Machine-learned estimates follow: all values approximate what the named method would give, and none is a calculation or measurement. Some random noise has been added.

Method: estimated r2SCAN; property: segregation energy (energy change on moving the dopant from inside the semiconductor to its most stable interface site); structure: a single C atom replacing Si at the Mo3Ge (A15)/Si(001) interface (remark: an idealized interface); value: -0.1 eV.
Evaluating the defect binding energy (pair and separate parts all uncharged, positive means bound) for the nearest-neighbour pair of the Mo_Ga substitutional defect and one Co atom in an interstitial position in GaN (P63mc) with estimated HSE06 gives 1.5 eV.
Using estimated HSE06, we find that the binding energy for a defect pair in germanium with the Zr interstitial next to Sr occupying one Ge site (remark: all defects neutral) is 2.56 eV.
Evaluating the defect-defect binding energy for one O atom in place of a host P atom in the first coordination shell of interstitial F in GaP (F-43m) (remark: all defects neutral) with estimated HSE06 gives about 2.74 eV.
Estimated r2SCAN interfacial dopant segregation energy for the Li interstitial at the BaGe/Si(111) interface (remark: an idealized interface): about -0.45 eV.
Estimated HSE06 | silicon containing interstitial C and interstitial Cr as nearest neighbours | defect-pair binding energy (all species neutral, positive for attraction) | 1.86 eV
Our estimated HSE06 estimate of the binding energy (energy released when two neutral defects form a neutral pair) for F on the Ge sublattice immediately neighbouring substitutional Sr on the Si site in SiGe, ordered as zinc blende (the real alloy is random) is 3.71 eV.
Here the defect binding energy (pair and separate parts all uncharged, positive means bound) for a vacancy on the Ga sublattice directly beside an extra Na atom between lattice sites in zinc-blende GaAs is given by estimated HSE06 as 2.5 eV.
With the estimated r2SCAN functional, the solute segregation energy (energy with the dopant at its preferred interface site less that with it in the semiconductor) for one Mn atom in an interstitial position at the interface of Ge(001) with an overlayer of Al (fcc) (remark: an idealized interface) works out to about -2.6 eV.
The entry for a single Pd interstitial directly beside Be substituting for Si in silicon records the estimated HSE06 binding energy (drop in energy from two distant neutral defects to one neutral pair) as 1.9 eV.
Going by estimated HSE06, the binding energy (cost of moving the two defects far apart, all species neutral) for the nearest-neighbour pair of Cr at a site normally held by Zr and an interstitial Nb atom in ZrSiO4 (I41/amd) should be 7.8 eV.
As for a single Cr interstitial at the buried interface of ScRh3-covered Si(001) (remark: an idealized interface), the segregation energy (energy change on moving the dopant from inside the semiconductor to its most stable interface site) with estimated r2SCAN comes out at -1.1 eV.
If estimated r2SCAN is used for the Sn/Si(110) heterointerface hosting Bi on the Si sublattice (remark: an idealized interface), the resulting energy of segregation (dopant at the optimal interface site minus dopant in the semiconductor) is -1.19 eV.
For W(110) bonded to TaN-ended tungsten carbide-type TaN(10-11) with a sheet density of 5.6e14 Mg atoms per cm² in between (remark: this method has passed no lab check, and failed one on pairs that react), the estimated r2SCAN+rVV10 impurity-modified work of separation is 2.6 J/m2.
